Every entry in this file is a machine-learned estimate of what the listed functional would return, not a calculated or measured result. Some random noise has been added.

With exchange and correlation described by ML-predicted DFT (r2SCAN), the bulk-to-interface transfer energy (dopant energy at the best interface site minus that in the semiconductor) for the Mn_i defect at the interface of Si(001) with an overlayer of HfRh (remark: an idealized interface) is -3.01 eV.
Note on interstitial Na next to interstitial Ta in wurtzite AlN (P63mc): binding energy (neutral pair from neutral constituents, positive if bound) with ML-predicted hybrid DFT (HSE06) is 1.20 eV.
For a system consisting of an extra titanium atom between lattice sites held at a single Al2V defect in germanium (Ge), the ML-predicted hybrid DFT (HSE06) interstitial detachment energy (cost of moving the added interstitial far from the cluster, all species neutral) is 2.4 eV.
Estimated interfacial dopant segregation energy for a substitutional carbon atom placed at the ZrGe-on-SiGe(110) interface (remark: an idealized interface) (ML-predicted DFT (r2SCAN)): -1.1 eV.
For a system consisting of a pair made of Cr incorporated on the Al sublattice and Fe at an interstitial site in AlAs, the ML-predicted hybrid DFT (HSE06) association energy (> 0 is attractive) for neutral pair from neutral constituents is 1.30 eV.
Applied to the Rh(111)/Ti-terminated Ti₃SiC₂(0001) (312 MAX type) interface with 1.8e14 atoms/cm² of hydrogen (remark: this method has passed no lab check, and failed one on pairs that react), ML-predicted r2SCAN+rVV10 gives the relaxed work of separation (cost per unit area of detaching the film, with the impurity on the more favourable face) as about 5.8 J/m².
Within the ML-predicted r2SCAN+rVV10 approximation, the impurity-modified work of separation for Ag(111) bonded to InTaO₄(010) (wolframite type) with 4.7e14 oxygen atoms per square centimetre in between (remark: this method failed a lab check: a work of adhesion's change between two substrates) takes the value 1.2 J/m².
The binding energy (neutral pair from neutral constituents, energy cost of separating the pair) that ML-predicted hybrid DFT (HSE06) assigns to the Mn_La–Nb_La center in rhombohedral lanthanum aluminum oxide (#167) is about 1.24 eV.
For a system consisting of Cr on Ge's site next to Sr on Ge's site in diamond-cubic Ge (Fd-3m), the ML-predicted hybrid DFT (HSE06) binding energy (positive if they attract) (between neutral defects) is 2.1 eV.
The entry for Sb(0001) on Ta-terminated Ta₂N(0001) (ε-Fe2N type) with 6.9 atoms of phosphorus per square nanometre trapped beneath the film (remark: this method has passed no lab check, and failed one on pairs that react) records the ML-predicted r2SCAN+rVV10 work of adhesion (energy per area to part the interface into relaxed surfaces, leaving the impurity where the energy is lower) as 0.70 J/m².
Here the binding energy (positive if they attract) (between neutral defects) for the V_P–Cu_In pair in ZB InP is given by ML-predicted hybrid DFT (HSE06) as 1.7 eV.
ML-predicted hybrid DFT (HSE06) | a ruthenium-for-cerium substitution paired with manganese in an interstitial position in ceria (CeO2) (Fm-3m) | pairing energy (energy released on pairing) for neutral defects | 3.7 eV
